Estimated by a model fitted to DFT

| crystal | symmetry | case | method | remark | result |
|---|---|---|---|---|---|
| monoclinic hafnium oxide | - | lanthanum replacing hafnium complexed with phosphorus replacing oxygen | ML-predicted HSE06 | shallow levels aren't counted | (6+/4+) charge transition level above the VBM 1.28 eV |
| alpha-quartz silica | No. 154 | aluminum replacing silicon complexed with yttrium replacing silicon | estimated HSE06 | shallow levels aren't counted | (+/0) charge transition level above the VBM 1.07 eV |
| zinc-blende gallium arsenide | - | gallium antisite on the arsenic site complexed with strontium replacing gallium | ML-HSE06 | shallow levels aren't counted | (2+/+) charge transition level above the VBM 0.04 eV |
| Cu2O | Pn-3m | vacancy of Cu next to interstitial N | ML-predicted HSE06 | shallow levels aren't counted | (2+/+) charge transition level above the VBM 0.38 eV |
| bixbyite indium oxide | - | tellurium replacing oxygen complexed with a nickel interstitial | ML-predicted HSE06 | shallow levels aren't counted | (6+/4+) charge transition level above the VBM 0.28 eV |
| diamond cubic silicon | No. 227 | aluminum at a substitutional site complexed with a vanadium interstitial | surrogate HSE06 | shallow levels aren't counted | (+/0) charge transition level above the VBM 0.88 eV |
| α-alumina | No. 167 | sulfur replacing oxygen complexed with silicon replacing aluminum | ML-estimated HSE06 | shallow levels aren't counted | (−/2−) charge transition level above the VBM 7.7 eV |
| 4H-SiC | P63mc | Se on C's site next to Ti on Si's site | ML-HSE06 | shallow levels aren't counted | (+/0) charge transition level above the VBM 2.6 eV |
| wurtzite gallium nitride | No. 186 | arsenic replacing gallium complexed with a manganese interstitial | estimated HSE06 | shallow levels aren't counted | (4+/3+) charge transition level above the VBM 0.75 eV |
| monoclinic zirconia | No. 14 | scandium replacing zirconium complexed with tin replacing zirconium | ML-predicted HSE06 | shallow levels aren't counted | (+/0) charge transition level above the VBM 0.39 eV |
| cubic yttrium oxide | - | nitrogen replacing oxygen complexed with a manganese interstitial | ML-estimated HSE06 | shallow levels aren't counted | (2+/+) charge transition level above the VBM 2.25 eV |
| HfZrO4 | Pc | S on O's site next to interstitial Zr, an ordered alloy | ML-HSE06 | shallow levels aren't counted | (4+/2+) charge transition level above the VBM 3.56 eV |